Values estimated by a neural network for materials that may not exist.

* barium zinc indium germanide (BaZnInGe2) [I-4m2]: ML-r2SCAN shear modulus 22 GPa
* CaSnO3/K0.5Ag0.5TaO3 heterojunction, coherently strained to (001)-oriented Ba0.5Pb0.5TiO3: an ML model of a dielectric-dependent hybrid + SOC (remark: this method failed a lab check) electron barrier from the first layer into the second -0.5 eV
* Ca4DyO5 [I4/m]: ML-r2SCAN bulk modulus 128 GPa
* monoclinic SrGeO3(10-1) on top of rhombohedral B6P(10-11): ML-r2SCAN+rVV10 with HSE06 band edges valence offset (film less substrate) -2.4 eV
* manganese scandium fluoride (MnScF6) [R-3]: ML-r2SCAN+U and PBEsol+U static dielectric constant 7
* Si17Al12 [Cm]: ML-r2SCAN shear modulus 51 GPa
* film of Co3Nb on SiO2: ML-r2SCAN (remark: a learned potential made the glass) unrelaxed work of separation 1.4 J/m²
* Ca2CoIrO6 [P21/c]: ML-r2SCAN+U shear modulus 66 GPa